1. Mn4Ir3Ru21Au8 [No. 47]: ML-DFT (r2SCAN) imaginary part of the interband dielectric function at 1.5 eV 52.9
2. Hf2PbB3 [No. 164]: ML-DFT (r2SCAN) lowest volume plasmon energy Ep 18.9 eV